{"formula": "AlIn2Ni2Ir", "sg": "P3m1", "xc": "ML-r²SCAN", "minimum unscreened ħω_p over polarizations [eV]": 4.4}
{"formula": "Au2Zn8Ga", "sg": "C2/m", "xc": "ML-r²SCAN", "density [g/cm^3]": 9}
{"formula": "Y3In7Ga2Bi2", "sg": "Cmmm", "xc": "ML-r²SCAN", "C_abs/V of a small sphere in water (700–1350 nm) [μm²/μm³]": 2.7}
{"formula": "BaGa₂Ge₂O₈", "sg": "#14", "xc": "ML-r²SCAN with spin–orbit coupling", "spin-splitting strength α in the conduction band [eV Å]": 0.000}
{"formula": "CaNb2O3(AsO4)2", "sg": "C2/c", "xc": "ML-r²SCAN shifted to the HSE06 gap", "birefringence in the long-wavelength limit": 0.07}
{"formula": "SrReO₄", "sg": "#88", "xc": "ML-r²SCAN", "me* in the ab plane [m_e]": 3}
{"formula": "Hg(SbO₃)(OH)", "sg": "#14", "xc": "ML-r²SCAN+rVV10", "gap to the next-higher conduction band [eV]": 2.1}
{"formula": "Ti₂AgGe₂", "sg": "#127", "xc": "ML-r²SCAN", "stiffness coefficient c44 [GPa]": 84}
{"formula": "Y₆Fe₂Al", "sg": "#71", "xc": "ML-r²SCAN", "ρλ figure of merit along the worst transport axis [×10⁻¹⁶ Ω m²]": 57}
{"formula": "Fd-3m YPt2(110) on P6222 CrSi2(10-10)", "xc": "ML-r²SCAN+rVV10", "dipole-induced potential shift at the interface [eV]": 0.4}
{"formula": "Sr3Cu2Bi4", "sg": "C2/m", "xc": "ML-r²SCAN+rVV10", "ε″ (interband, 0.5 eV)": 23}
{"formula": "NiAgAuSe", "sg": "#216", "xc": "ML-r²SCAN", "ε″ (interband, 0.5 eV)": 25}